The Sb_i defect in BiSb3Te6 in R-3m (in the growth that favours it most) was studied in ML-r²SCAN+rVV10 with HSE06 band edges (remark: further charges may be stable), where its defect formation energy at mid-gap equals 1.75 eV. Within ML-r2SCAN, the Rh(Pd) alloy at 500 K is found to have a Gibbs energy of GB segregation of -0.24 eV. Within ML-r²SCAN with HSE06 band edges, Hf2Ga3 on Si(111) (remark: this method failed a lab check) is found to have an n-SBH of 0.39 eV. Within ML-r²SCAN+rVV10, amorphous Zn42Sn30Co28 oxide (remark: a learned potential made the glass) is found to have a mass density (ρ) of 6.04 g cm⁻³. GaIn3Te4(10-14) in R3m was studied in ML-r²SCAN+rVV10, where its ionization potential equals 5.10 eV. the interface between crystalline NbZrN2 and amorphous ZrO2 was studied in ML-r2SCAN (remark: a learned potential made the glass), where its rigid work of separation equals 2.41 J/m^2. Within an ML model of a dielectric-dependent hybrid + spin-orbit coupling, SrGeO3/Ca0.5Pb0.5Hf0.5Ti0.5O3 on SrSnO3(001) (remark: this method failed a lab check) is found to have a conduction band offset Ec(second layer) − Ec(first layer) of 2.02 eV. Within ML-r2SCAN, La3Ni4O2P4 in I4/mmm is found to have a modulus of elasticity in shear of 53 GPa. Cs2H6Mg in Fm-3m was studied in ML-r2SCAN, where its CBM effective mass equals 0.65 mₑ. Within ML-r²SCAN with hybrid band edges, amorphous Ga0.8Al0.2O1.5 on Si (remark: a learned potential made the glass; this method failed a lab check) is found to have a conduction band offset Ec(insulator) − Ec(semiconductor) of -0.30 eV. Within ML-G0W0 with spin-orbit coupling, Ag8Al8OS15 in C2 is found to have an estimated energy gap of 3.18 eV. Within ML-r²SCAN+rVV10 with HSE06 band edges, orthorhombic Y3Ge5(011) on tetragonal LaOBr(001) (remark: this method failed a lab check) is found to have an n-SBH of 1.25 eV.